Formula  Space group  System  Functional  Remark  Result
C9H12INO3  C2/c  -  ML-r2SCAN+rVV10  -  electron effective mass 6 m₀
B6H4Br2  P2_1/c  -  ML-r2SCAN+rVV10  -  hole effective mass 4 m₀
Bi2MgS4  C2/m  -  ML-r2SCAN+rVV10  -  G 19 GPa
La3GaSi3  Imm2  -  ML-r2SCAN  -  estimated band gap 0.0 eV
MgNiAl3  P4/mmm  (103) surface plane  ML-RPBE  -  adsorption energy of OH calculated with the RPBE functional -1.3 eV
hexagonal AuSn(10-10) with an orthorhombic Ti3B4(001) overlayer  -  -  ML-r2SCAN+rVV10  this method failed a lab check  interfacial work of separation 2.5 J m⁻²
Ca3MgAl4O10  Pca2_1  -  ML-r2SCAN  -  low-frequency dielectric constant 9
amorphous Al50Mg32Ir18 oxide  -  -  ML-r2SCAN+rVV10  a learned potential made the glass  gravimetric density 4.4 g/cc
FrCsNaInF6  Pca2_1  -  ML-r2SCAN  -  hole effective mass 15 m₀
Ta6Nb3Te2O3  P2_1/m  -  ML-HSE06  -  estimated band gap 0.0 eV
Ta2Ni/Ge(110)  -  -  ML-r2SCAN with HSE06 band edges  this method failed a lab check  Schottky barrier height for electrons 0.6 eV
Be4Te3S  P-4m2  Ga on Be's site  ML-r2SCAN with HSE06 band edges  further charges may be stable  (0/−1) acceptor level above the valence band 2.1 eV
NbNiP  Pnma  -  ML-r2SCAN  -  estimated band gap 0.0 eV
Ta2Si/diamond(110)  -  -  ML-r2SCAN with HSE06 band edges  this method failed a lab check  Schottky barrier height for electrons 4.4 eV
Sr3InBi3  P63/m  -  ML-HSE06  -  estimated band gap 0.7 eV
Mg3Pt4Ga4  Immm  -  ML-r2SCAN  -  E_form -0.7 eV per atom
glassy Se0.43Te0.26As0.25Sb0.06  -  -  ML-r2SCAN+D3  a learned potential made the glass  ΔEf 0.0 eV per atom
a-HfO2–Sr3Y interface, interfacial oxygen 4.5 nm⁻²  -  -  ML-r2SCAN  a learned potential made the glass  work of separation W_sep without relaxation 3.2 J m⁻²
Li3BS3  Pnma  -  ML-r2SCAN  -  E_form -1.2 eV per atom
NiGe2Bi8Ir4Au  R-3  (01-12) surface plane  ML-r2SCAN  -  vacuum work function 4.3 eV
Sc3TlCoOs2Pd  P-3m1  -  ML-r2SCAN  -  bulk modulus 145 GPa
Al12Ge8Pt3Rh15  P4/mmm  -  ML-r2SCAN  -  plasma frequency 3.9 eV
Sr2ScO3F  I4mm  (100) surface plane, from the bulk band edges  ML-r2SCAN  -  E_vac − E_VBM 4.2 eV
SrRuTaO6  P312  strontium antisite on the tantalum site (Sr_{Ta}), in the growth regime where the defect forms most readily  ML-r2SCAN with HSE06 band edges  further charges may be stable  formation energy with the Fermi level at midgap 4.4 eV
C14H9NOSe  P2_1  -  ML-r2SCAN+rVV10  -  electron effective mass 5 m₀
Ca5Tb8Gd5Ge20  Cmmm  -  ML-r2SCAN  -  plasma frequency 2.0 eV
Hf2MgZrSc4In2  I4/mmm  Sc–Zr exchange defect, charge: 0  ML-r2SCAN  -  formation energy of a close antisite pair 0.0 eV
PbZn31S32  P-43m  Br on S's site, in the growth that favours it most  ML-r2SCAN with HSE06 band edges  further charges may be stable  formation energy with the Fermi level at midgap 0.5 eV
glassy Sb0.39As0.34Se0.16Te0.11  -  -  ML-r2SCAN with HSE06's shift  a learned potential made the glass; this method failed a lab check  estimated Tauc gap 0.5 eV
Pb3BiTe2  P-3m1  -  ML-r2SCAN+rVV10  -  G 19 GPa
cubic AlAs(110) contacted by body-centered tetragonal In(110)  -  -  ML-r2SCAN+rVV10 with HSE06 band edges  this method failed a lab check  Schottky barrier height for electrons 1.0 eV
Hf5C2Sb4  Cm  (13-3) surface plane  ML-r2SCAN  -  specific surface energy 0.7 J m⁻²